Estimated by a model fitted to DFT

monoclinic ZrO2 (P2_1/c), nitrogen interstitial defect complexed with zirconium-site silicon; ML-estimated DFT-HSE06 (remark: shallow levels aren't counted); (3+/2+) charge transition level above the VBM: 1.53 eV
hafnium zirconium oxide HfZrO4 (Pc), hafnium-site tungsten complexed with oxygen-site arsenic, long-range-ordered alloy; ML-predicted DFT-HSE06 (remark: shallow levels aren't counted); (7+/5+) charge transition level above the VBM: 1.46 eV
wurtzite GaN (P6_3mc), fluorine interstitial defect complexed with a chromium interstitial defect; ML-predicted DFT-HSE06 (remark: shallow levels aren't counted); (2+/+) charge transition level above the VBM: 0.8 eV
diamond (C), chlorine interstitial defect complexed with substitutional aluminum; estimated DFT-HSE06 (remark: shallow levels aren't counted); (2+/+) charge transition level above the VBM: 0.14 eV
cassiterite (SnO2), oxygen-site chlorine complexed with tin-site aluminum; ML-DFT-HSE06 (remark: shallow levels aren't counted); (+/0) charge transition level above the VBM: 0.63 eV
θ-Al2O3 (C2/m), copper interstitial defect complexed with oxygen-site chlorine; estimated DFT-HSE06 (remark: shallow levels aren't counted); (2+/0) charge transition level above the VBM: 5.21 eV
o-HfO2 (Pca2_1), oxygen-site selenium complexed with oxygen-site bromine; ML-DFT-HSE06 (remark: shallow levels aren't counted); (3+/+) charge transition level above the VBM: 1.74 eV
c-In2O3, nitrogen interstitial defect complexed with indium-site cadmium; estimated DFT-HSE06 (remark: shallow levels aren't counted); (+/0) charge transition level above the VBM: 1.91 eV